Estimated by a model fitted to DFT

bixbyite Sc2O3, In_Sc-S_O pair / ML-estimated HSE06 (remark: shallow levels aren't counted) / transition level for +2/0 relative to the VBM 1.87 eV
B4 ZnO, nearest-neighbour pair of Ga substituting for Zn and one Ge atom in place of a host Zn atom / ML-HSE06 / pair binding energy at total charge +2 -0.53 eV